According to ML-r²SCAN, YAu<sub>3</sub>Sc<sub>2</sub> [R-3m] has a predicted E<sub>gap</sub> of 0.00 eV.
At the ML-HSE level, K<sub>2</sub>Rb<sub>2</sub>SnO<sub>4</sub> [P1] shows a predicted E<sub>gap</sub> of 3.77 eV.
According to ML-r²SCAN, Sr<sub>11</sub>(CN<sub>2</sub>)<sub>2</sub>N<sub>6</sub> [I4/mcm] has an average electron effective mass of 0.50 m0.
At the ML-HSE level, Co on Mg's site in Sr4Hf2Mg2NpO14 [P-421c] (remark: further charges may be stable) shows a trap level E<sub>t</sub> − E<sub>v</sub> (+/0) of 1.35 eV.